trigonal TeWC [#156] was studied in ML-r2SCAN, where its reflectance (650 nm) equals 45.9 %.
Within ML-r2SCAN, cubic La$_5$Ni$_3$Al$_2$ [#199] is found to have a permittivity at 633 nm (ε2) of 24.1.
VO3 [Im-3] was studied in ML-r2SCAN, where its magnetisation equals 0.014 T.
Within ML-r2SCAN, tetragonal Sc$_4$NiGe [#99] is found to have a spin polarisation at Fermi level of 20 %.
Within ML-r2SCAN with HSE06 band edges, a film of Pt$_7$Cu on cadmium telluride (001) (remark: this method failed a lab check) is found to have a hole barrier of 0.74 eV.
Within ML-r2SCAN, Hf3Zr6Sc2N14 [C2/m] is found to have a Young's modulus of 303 GPa.
monoclinic Hf$_6$Tl$_3$V$_6$C$_5$ [#10] was studied in ML-r2SCAN, where its elastic constant (C11) equals 292 GPa.
Within ML-r2SCAN+U+rVV10, monoclinic RbFeTi$_3$O$_8$ [#8] is found to have an estimated band gap with spin-orbit coupling of 2.70 eV.